In0.0625Al0.6875Ga0.25Sb/In0.375Al0.5625Ga0.0625As heterostructure (substrate: InAs0.25P0.75(001)) / ML-HSE06+SOC (remark: this method failed a lab check) / CBO (In0.375Al0.5625Ga0.0625As relative to In0.0625Al0.6875Ga0.25Sb): -0.41 eV
In0.75Ga0.25As/GaAs0.9375P0.0625 on InP(001) / ML-HSE06+SOC (remark: this method failed a lab check) / CBO (GaAs0.9375P0.0625 relative to In0.75Ga0.25As): 0.36 eV
GaAs0.375P0.625/ZnS0.375Se0.625 heterostructure (substrate: GaAs(001)) / ML-HSE06+SOC (remark: this method failed a lab check) / CBO (ZnS0.375Se0.625 relative to GaAs0.375P0.625): -0.10 eV
Mg0.25Zn0.75O/Al0.25Ga0.75N heterostructure (substrate: In0.3125Ga0.6875N(0001)) / ML-HSE06+SOC (remark: this method failed a lab check) / CBO (Al0.25Ga0.75N relative to Mg0.25Zn0.75O): 0.18 eV
InSb/Si0.65625Ge0.34375 heterostructure (substrate: Si0.875Ge0.125(001)) / ML-HSE06+SOC (remark: this method failed a lab check) / CBO (Si0.65625Ge0.34375 relative to InSb): 0.23 eV
In0.5Al0.5As0.8125Sb0.1875/InP on GaAs(001) / ML-HSE06+SOC (remark: this method failed a lab check) / CBO (InP relative to In0.5Al0.5As0.8125Sb0.1875): -0.24 eV
Al0.3125Ga0.6875N/In0.0625Al0.3125Ga0.625N on Al0.625Ga0.375N(0001) / ML-HSE06+SOC (remark: this method failed a lab check) / CBO (In0.0625Al0.3125Ga0.625N relative to Al0.3125Ga0.6875N): -0.22 eV
Cd0.6875Mg0.3125S/AlAs0.875P0.125 on GaAs(110) / ML-HSE06+SOC (remark: this method failed a lab check) / CBO (AlAs0.875P0.125 relative to Cd0.6875Mg0.3125S): 0.56 eV
In0.25Ga0.75As0.5Sb0.5/Hg0.0625Zn0.9375S heterostructure (substrate: GaSb(110)) / ML-HSE06+SOC (remark: this method failed a lab check) / CBO (Hg0.0625Zn0.9375S relative to In0.25Ga0.75As0.5Sb0.5): -0.12 eV
Al0.875Ga0.125As0.1875P0.8125/InAs on Al0.9375Ga0.0625P(110) / ML-HSE06+SOC (remark: this method failed a lab check) / CBO (InAs relative to Al0.875Ga0.125As0.1875P0.8125): -0.63 eV
AlAs/In0.25Ga0.75As on GaAs0.5P0.5(110) / ML-HSE06+SOC (remark: this method failed a lab check) / CBO (In0.25Ga0.75As relative to AlAs): 0.00 eV
Al0.75Ga0.25P/Si0.84375Ge0.15625 heterostructure (substrate: GaAs(001)) / ML-HSE06+SOC (remark: this method failed a lab check) / CBO (Si0.84375Ge0.15625 relative to Al0.75Ga0.25P): -0.25 eV
Si/Al0.0625Ga0.9375As heterostructure (substrate: Ge(110)) / ML-HSE06+SOC (remark: this method failed a lab check) / CBO (Al0.0625Ga0.9375As relative to Si): 0.42 eV
AlSb/Al0.75Ga0.25Sb heterostructure (substrate: GaAs0.375P0.625(110)) / ML-HSE06+SOC (remark: this method failed a lab check) / CBO (Al0.75Ga0.25Sb relative to AlSb): 0.12 eV
Al0.4375Ga0.5625N/In0.3125Al0.25Ga0.4375N heterostructure (substrate: GaN(0001)) / ML-HSE06+SOC (remark: this method failed a lab check) / CBO (In0.3125Al0.25Ga0.4375N relative to Al0.4375Ga0.5625N): -1.06 eV
Al0.6875Ga0.3125Sb/AlSb heterostructure (substrate: GaSb(001)) / ML-HSE06+SOC (remark: this method failed a lab check) / CBO (AlSb relative to Al0.6875Ga0.3125Sb): -0.02 eV